# Approximate values from a learned model for materials that may not exist

ML-PBEsol run on Sr2PdGa (space group P21/m), (101) surface finished: electron work function = 2.53 eV
ML-HSE06 run on SnC2NH8Cl2Br (space group P1, no. 1) finished: estimated energy band gap = 3.92 eV
ML-r2SCAN run on TaFeB2 (space group Amm2), (015) surface finished: γ_surf = 2.98 J/m2
an ML model of the study of adsorption in HSE06 (starting from r2SCAN's structures) run on CaIr2B2 (space group Fddd, no. 70), (101) slab finished: E_ads(H) from HSE06 = -1.06 eV